Machine-learning estimates, not calculations

Within ML-estimated r²SCAN, diffusion of Si-site La via Si vacancies in 3C-SiC (singly negative) is found to have a migration barrier of 4.89 eV.
Y diffusing interstitially in anatase TiO2 (triply positive) was studied in ML-estimated r²SCAN, where its migration barrier equals 1.26 eV.
Within ML-estimated r²SCAN, Mo diffusing interstitially in wurtzite ZnO (triply positive) is found to have a migration barrier of 1.21 eV.
Co migration by the interstitial mechanism in BN (space group P63/mmc) (hexagonal, charge 0) was studied in ML-predicted r²SCAN, where its migration barrier equals 0.19 eV.
Within surrogate HSE, Cd diffusing interstitially in zincblende GaAs (net charge 0) is found to have a migration barrier of 0.81 eV.
Sb diffusing interstitially in zincblende GaP (doubly positive) was studied in ML-predicted r²SCAN, where its migration barrier equals 1.35 eV.
W diffusing interstitially in orthorhombic Si2N2O (singly positive) was studied in estimated HSE, where its migration barrier equals 0.76 eV.
Diffusion of Ga-site Lu via Ga vacancies in β-Ga2O3 (triply negative) was studied in surrogate r²SCAN, where its migration barrier equals 2.16 eV.
Within estimated r²SCAN, Cr diffusing interstitially in rhombohedral YOF (singly positive) is found to have a migration barrier of 1.48 eV.
Within ML-predicted r²SCAN, As migration by the interstitial mechanism in ZnSe (space group F-43m) (zinc-blende, charge +1) is found to have a migration barrier of 0.57 eV.
Pt diffusing interstitially in rhombohedral LiTaO3 (doubly positive) was studied in estimated r²SCAN, where its migration barrier equals 2.18 eV.
C diffusing interstitially in zincblende CdTe (doubly negative) was studied in ML-estimated HSE, where its migration barrier equals 1.05 eV.